Properties predicted by machine learning for materials that may not exist:

At the ML-r2SCAN level, the (102) surface of Zr2TiSiO8 (space group P2) (from the bulk band edges) shows an ionization potential (IP) of 7.70 eV.

At the ML-HSEsol level, KInGaCuSe2S2 (space group P-1) shows an E_f of -0.83 eV/atom.

At the ML-r2SCAN level, the (001) face of AgTiO2 (space group P2/m) shows a r2SCAN-calculated adsorption energy E_ads for NH3 of -0.72 eV.

According to ML-r²SCAN+U, Li4CaMn11F30 (space group Cmc21) has a K0 of 75 GPa.

According to ML-r2SCAN, Nb5N2 (space group Pmmm) (remark: without LO-TO splitting) has a maximum zone-center phonon frequency (no LO-TO splitting) of 601 1/cm.

At the ML-r²SCAN+rVV10 with HSE06 band edges level, Ca(001) in contact with MgTiO3(10−14) shows an n-SBH of 0.58 eV.

At the ML-HSE06 level, a hydrogen interstitial defect in potassium platinocyanide (space group Imma) (remark: further charges may be stable) shows a transition level ε(0/1−) measured from the VBM of 3.01 eV.

According to ML-HSE06, Dy2MgCS2 (space group R-3) (remark: 4f levels left out) has an estimated band gap of 1.14 eV.